Values estimated by a neural network for known or invented materials (not simulated directly).

- orthorhombic YPtGe (space group #62): ML-r²SCAN modulus of rigidity (G) 61 GPa
- β-Al1.5In0.25Ga0.25O3/β-Al0.25In0.5Ga1.25O3 heterostructure grown on β-Ga2O3(001): an ML model of a dielectric-dependent hybrid with spin–orbit coupling (remark: this method failed a lab check) valence-band offset (first layer minus the second layer) -0.5 eV
- trigonal SrGaGe2 (space group #164): ML-r2SCAN, quasi-harmonic to first order r2SCAN-calculated average linear thermal expansivity at T = 300 K 13 ×10⁻⁶ K⁻¹
- amorphous SiO2-B2O3-Li2O (molar ratio 67.5:28.5:4): ML-r2SCAN+rVV10 (remark: a learned potential made the glass) modulus of elasticity in tension 44 GPa
- monoclinic BaCa2ThTc2P2O16 (space group #5): ML-r²SCAN formation energy from the elements -2.7 eV/atom
- orthorhombic thallium(III) chloride (space group #62): ML-r2SCAN+rVV10 (remark: without LO-TO splitting) maximum zone-center phonon frequency (no LO-TO splitting) 292 cm^-1
- triclinic Y11CaNb3TeO28 (space group #1): ML-r²SCAN r2SCAN electronic dielectric constant 4.2
- CoPdPt4 (space group P4/mmm): ML-r²SCAN orientation-averaged linear expansion coefficient α(300 K) 10 ×10⁻⁶ K⁻¹
- Al0.625Ga0.375As0.6875P0.3125/In0.4375Al0.25Ga0.3125As0.4375P0.5625 heterostructure grown on GaAs(001): ML-HSE06 with spin–orbit coupling (remark: this method failed a lab check) valence-band offset (first layer minus the second layer) -0.1 eV
- cubic ScZn (space group #221): ML-r²SCAN electron-phonon resistivity at 300 K 21 μΩ cm
- Cu(110) contact to 1L-SnS: ML-r2SCAN+rVV10 with HSE06 band edges (remark: this method failed a lab check) barrier height ΦBn 0.7 eV
- Ge3Mo2O12 (space group C2/c), N on O's site: ML-r2SCAN with HSE06 band edges (remark: further charges may be stable) ε(+/0) − Ev 1.2 eV
- FeGaSi4O11 (space group P1): ML-r2SCAN+U compression modulus 34 GPa
- monoclinic zinc diarsenide: ML-r2SCAN+rVV10 direction-averaged phonon thermal conductivity of the isotopically pure crystal at 300 K from the Boltzmann transport equation with r2SCAN 11 W/mK
- orthorhombic Ca2CuCl6 (space group #64), evaluated at temperature T = 300 K: ML-r²SCAN kL (no isotope scattering) 1.3 W/mK
- Pm-3m ScPd3(100) on R-3m GeSb2Te4(0001): ML-r2SCAN+rVV10 with HSE06 band edges (remark: this method failed a lab check) barrier height ΦBn 0.0 eV
- orthorhombic KCuPuSe3 (space group #63), plutonium interstitial migration, ion charge: 3, path: the easiest: ML-r2SCAN+rVV10 on a learned potential's paths E_mig 1.2 eV
- orthorhombic Li2BaSn (space group #59): ML-r²SCAN formation energy from the elements -0.5 eV/atom
- triclinic C14H13IN2PdS (space group #2): ML-HSE predicted E_gap 3.0 eV
- (0001) hexagonal Ba2RhCuSb2 surface (space group #187): ML-RPBE E_ads of CO (RPBE) -1.1 eV
- amorphous Al2O3-Y2O3-SiO2 (molar ratio 37.7:26.2:36.1): an ML model of a learned potential mass density ρm 3.6 g/cc
- (10-2) monoclinic cadmium hafnate surface (space group #14), from the bulk band edges: ML-r²SCAN IP 6.7 eV
- Al-terminated Ta2AlC(0001) (211 MAX type) covered by Al(111): ML-r2SCAN+rVV10 (remark: this method failed a lab check) ideal work of separation (W_sep) 2.5 J/m^2
- BaSrTi2O6(100) [I4mm] [perovskite (110)]/La2O3(0001) [P-3m1]: ML-r2SCAN+rVV10 with HSE06 band edges valence-band offset (film minus the substrate) -0.2 eV